| Formula | Symmetry | Method | Shear modulus [GPa] |
|---|---|---|---|
| Sc₃Ca₂Se₆ | C2/m | ML-DFT-r2SCAN | 39.2 |
| Al2GeP3Pd6 | P-42m | ML-DFT-r2SCAN | 34.5 |